Machine-learning estimates (not simulated directly)

Within ML-r²SCAN with HSE06 band edges, S vacancy in Sc2InS4 (C2/m) (in the growth that favours it most) (remark: further charges may be stable) is found to have a defect formation energy with E$_F$ halfway between the VBM and CBM of 1.89 eV.

Within ML-r²SCAN+rVV10, amorphous La68Ti16Ba16 oxynitride with 48% N (remark: a learned potential made the glass) is found to have a Young modulus of 62 GPa.

FrTlCl2 (R-3m) was studied in ML-r²SCAN+rVV10, where its electron effective mass m* equals 0.53 m0.

Within ML-r²SCAN+rVV10 with HSE06 band edges, F$\bar{4}$3m BN(110) on a Fm$\bar{3}$m SrO(100) substrate is found to have a valence band offset of BN with respect to SrO of -0.64 eV.

the strontium tantalum vanadium oxide Sr$_2$TaVO$_6$ (P2$_1$/c) was studied in ML-r²SCAN+U, where its estimated band gap equals 1.10 eV.

Within ML-DFT (r2SCAN), ordered Hf$_{0.5}$Zr$_{1.5}$N (0 1 0) (Amm2) is found to have a surface formation energy of 2.23 J/m².

Within ML-r²SCAN+rVV10, BaMg3O4 (R-3m) is found to have a shear modulus G of 66 GPa.

Cmcm TaB(010) on a F$\bar{4}$3m TiNiSn(110) substrate was studied in ML-r²SCAN+rVV10 (remark: this method failed a lab check), where its work of separation W$_{sep}$ equals 4.30 J/m².

intermetallic CaNbPt$_6$ (P4/mmm) was studied in ML-DFT (r2SCAN), where its formation energy from the elements equals -0.75 eV/atom.

Ba$_3$Mg$_3$Sb$_2$AsP (2 0 $\bar{1}$) (C2/m) was studied in ML-r²SCAN+rVV10, where its surface formation energy equals 0.62 J/m².

Within ML-DFT (r2SCAN), the neodymium yttrium oxide Nd$_3$YO$_6$ (R$\bar{3}$c) is found to have a formation energy from the elements of -3.68 eV/atom.

Within ML-r²SCAN+rVV10, titanium silicon niobium aluminum oxide glass (Si/(Ti+Si+Nb+Al) = 0.22, Nb/(Ti+Si+Nb+Al) = 0.21, Al/(Ti+Si+Nb+Al) = 0.15) (remark: a learned potential made the glass) is found to have a formation energy E$_f$ of -3.09 eV/atom.

ZrPt$_3$ on top of AlN(0001) was studied in ML-r²SCAN with HSE06 band edges (remark: this method failed a lab check), where its n-type Schottky barrier equals 3.12 eV.

A dilute Pd impurity in Ga (I4/mmm) was studied in ML-DFT (r2SCAN), where its solution energy relative to the elemental solute equals -0.84 eV.

Within ML-r²SCAN+rVV10, the (111) surface of In3AsS6 (P41212) is found to have a surface formation energy of 0.39 J/m².

Ca$_2$GaAsTe$_5$ (P$\bar{1}$) was studied in ML-r²SCAN+rVV10, where its electron effective mass m* equals 0.33 m0.